| compound | space group | case | functional | remark | result |
|---|---|---|---|---|---|
| C24H24MnB6O10 | No. 2 | - | ML-HSE | - | predicted bandgap energy 3.78 eV |
| Sc4FeAu | C2/c | - | ML-r²SCAN | - | B0 71 GPa |
| ZrPt3 on InGaAs2(110) | - | - | ML-r²SCAN | - | interface energy 0.89 J/m^2 |
| amorphous Hf82Si18 oxynitride with 50% N | - | - | ML-r2SCAN+rVV10 | a learned potential made the glass | tensile modulus 161 GPa |
| La4InGa3 | No. 25 | - | ML-r²SCAN | - | shear modulus 25.7 GPa |
| Tl4Co2O5 | No. 70 | - | ML-r2SCAN+U and HSE06 | - | static dielectric constant ε0 24.8 |
| CsCrV2O7 | No. 13 | - | ML-r2SCAN+U | - | hole effective mass mp* 11.3 m_0 |
| Sr2YInTe5 | Cmc21 | (010) surface | ML-r²SCAN | - | VBM depth below vacuum 5.19 eV |